monolayer WSi₂N₄ on an As(011̄2) electrode | ML-r2SCAN+rVV10 with HSE06 band edges (remark: this method failed a lab check) | electron barrier: 1.4 eV
ZnO–Mg₀.₁₂₅Cd₀.₀₆₂₅Zn₀.₈₁₂₅O heterointerface on a (0001) GaN substrate | ML-HSE06 + spin-orbit coupling (remark: this method failed a lab check) | hole barrier from the first layer into the second: 0.1 eV
NbCrN–H-terminated diamond(111) interface | ML-r2SCAN | interface energy: 0.2 J/m²
K₃Sr₇Zn₇Sn₇Bi₉ in No. 139 | ML-r2SCAN+rVV10 | bulk modulus: 34 GPa
(331)-oriented Co₂ZrGe surface in No. 225 | ML-r2SCAN | work function: 3.9 eV
Na2K3Fe5O10 in P21/m, (100) surface | ML-r2SCAN+U+rVV10 | ionization potential: 3.5 eV
(110)-oriented Ti₃CoOs surface in No. 107 | ML-r2SCAN | surface energy: 2.4 J/m²
ScCu2Ga on GaN(000-1) | ML-r2SCAN | interface energy: 0.0 J/m²
Sc₂SiSe in No. 123 | ML-r2SCAN | bulk modulus: 84 GPa
monolayer α-In₂Se₃ (tetrahedral In down) on an IrTe₂ electrode | ML-r2SCAN+rVV10 with HSE06 band edges (remark: this method failed a lab check) | electron barrier: 1.0 eV
LiBaAs in No. 187, S substitutional on As | ML-HSE06 (remark: further charges may be stable) | transition level above valence band (+1/0): 1.2 eV
CuAu(101) deposited on Y₂O₃(110) | ML-r2SCAN+rVV10 with HSE06 band edges | electron barrier: 2.8 eV
a-(Si₀.₅₃Ti₀.₄₇)O₂ | ML-r2SCAN+rVV10 (remark: a learned potential made the glass) | Young's modulus: 71 GPa
Ba₂ThH₈ in No. 71 | ML-HSE06 | estimated band gap: 2.7 eV
(100)-oriented SrMo₃O₁₀ surface in No. 14 | ML-r2SCAN+U | ionization potential: 8.0 eV
β-AlGaO₃–β-Al₁.₅In₀.₂₅Ga₀.₂₅O₃ heterointerface on a (010) β-Al₀.₇₅Ga₁.₂₅O₃ substrate | an ML model of a dielectric-dependent hybrid + spin-orbit coupling (remark: this method failed a lab check) | hole barrier from the first layer into the second: 0.2 eV
Li₄Ho₃ScTe₈ in No. 166, neutral Sc-site vacancy, μ_Sc at the Sc-rich limit | ML-r2SCAN+rVV10 | defect formation energy: 6.0 eV
CuPd₂Se₄ in No. 227 | ML-HSE06 | estimated band gap: 0.0 eV
PdSn₄–Ga₂AsP(110) interface | ML-r2SCAN | interface energy: 0.7 J/m²
PmGa₃BP₂BrO₁₂ in No. 46 | ML-HSE06 (remark: 4f levels left out) | estimated band gap: 5.3 eV
Ca₂WTeO₈ in No. 30 | ML-r2SCAN | shear modulus: 42 GPa
N₂MnSn in No. 225, neutral Mn-site vacancy, μ_Mn at the Mn-rich limit | ML-r2SCAN | defect formation energy: 1.4 eV
Nb₆C₅–AlSb(001) interface | ML-r2SCAN with HSE06 band edges (remark: this method failed a lab check) | electron barrier: 0.9 eV
AgCd₂IO₆ in No. 146 | ML-r2SCAN | estimated band gap: 0.3 eV
K₃BP₂ in No. 15, Be substitutional on B | ML-r2SCAN+rVV10 with HSE06 band edges (remark: further charges may be stable) | transition level above valence band (0/-1): 1.0 eV
Cr(110) deposited on K-terminated KMgF₃(001) | ML-r2SCAN+rVV10 with HSE06 band edges | electron barrier: 4.3 eV
OsB₂–c-BN(001) interface | ML-r2SCAN | interface energy: 4.3 J/m²
KC₂N₂I₃ in No. 59 | ML-r2SCAN+rVV10 | shear modulus: 5 GPa
GaP–AlₓGa₁₋ₓP (x = 0.875) heterointerface on a (110) GaP substrate | ML-HSE06 + spin-orbit coupling (remark: this method failed a lab check) | hole barrier from the first layer into the second: 0.5 eV
monolayer MoSi2N4 on Ni(111) | ML-r2SCAN+rVV10 | unrelaxed work of separation: 0.5 J/m²
ScPt₄ZnGa₂ in No. 123 | ML-r2SCAN | resistivity at 300 K: 15 μΩ cm
a-SiSrLiOx (Si:Sr:Li = 73:23:4) | ML-r2SCAN+rVV10 (remark: a learned potential made the glass) | formation energy: -3.1 eV/atom